Estimates, from a fitted model

# ML-estimated band gap [electron volts]; ML-estimated enthalpy of formation ΔH_f [eV/atom]; ML-estimated Debye temperature Θ_D [kelvins]; ML-estimated thermal conductivity [W m⁻¹ K⁻¹]; ML-estimated incompressibility [gigapascals]
PbO₀.₄S₀.₆, 1.07 -0.75 168 1.38 39.3
KSn₀.₉₈Ge₀.₀₂Br₃, 2.55 -1.30 137 0.419 15.3
BaAg₂SnTe₄, 0.88 -0.64 142 0.480 27.7
AgIn₀.₀₄Al₀.₉₆Te₂, 2.17 -0.43 184 1.06 43.8
TlAs5Se8, 1.44 -0.18 176 0.74 24.2
Ag3Al(CP)6, 2.80 0.48 209 2.39 24.4
Na₃.₇₆K₀.₂₄B₂O₅, 5.29 -2.36 471 2.01 54
CsMg₀.₁₄W₁.₈₆O₆ (Fd3̄m), 3.29 -2.31 298 1.82 93
CdS0.9O0.1, 2.25 -0.79 212 5.3 63
Re₃O₄Cl, 2.14 -1.37 238 5.2 52
Ag2Mo0.6W2.4S3O16, 2.92 -1.53 269 1.34 42.6
Pd5.4S5O0.6, 0.94 -0.39 268 6.1 122
La₄Te₂PbO₆, 1.48 -2.91 266 1.87 76
Rb2AgPSe2.8S1.2, 2.22 -0.79 155 0.412 18.6
ordered Zn₀.₅Hg₁.₅OCl₂, 2.79 -0.94 140 0.60 32.2
SmMnP₄ (Pbam), 0.37 -0.80 442 3.58 94